{"formula": "Ba₂Te₂Se₅", "sg": "P1̄", "xc": "ML-r2SCAN+rVV10", "K/μ": 2.64}
{"formula": "TiTa₃Te₂", "sg": "P4/mmm", "xc": "ML-r2SCAN meta-GGA", "K/μ": 1.97}
{"formula": "Rb₅InSb₈", "sg": "R3̄m", "xc": "ML-r2SCAN meta-GGA", "K/μ": 1.93}
{"formula": "TaAl2Pt", "sg": "P4/mmm", "xc": "ML-r2SCAN meta-GGA", "K/μ": 2.44}
{"formula": "V₃Ga₇O₁₄", "sg": "Cc", "xc": "ML-r2SCAN+U", "K/μ": 2.35}
{"formula": "Ag₆Sn₅Sb₆Te₄Se₃", "sg": "C2/m", "xc": "ML-r2SCAN+rVV10", "K/μ": 2.51}
{"formula": "AlMnZn11", "sg": "C2/m", "xc": "ML-r2SCAN meta-GGA", "K/μ": 2.12}
{"formula": "Ca₂CuN₂", "sg": "I4/mmm", "xc": "ML-r2SCAN meta-GGA", "K/μ": 1.93}
{"formula": "Pt₉Zn₂Sn", "sg": "P4/mmm", "xc": "ML-r2SCAN meta-GGA", "K/μ": 3.12}
{"formula": "TiV6Mo5", "sg": "Cmmm", "xc": "ML-r2SCAN meta-GGA", "K/μ": 4.28}
{"formula": "Sr₄TiPd₅", "sg": "P4/mmm", "xc": "ML-r2SCAN meta-GGA", "K/μ": 2.60}
{"formula": "Ti₂BiN", "sg": "P6₃/mmc", "xc": "ML-r2SCAN meta-GGA", "K/μ": 2.51}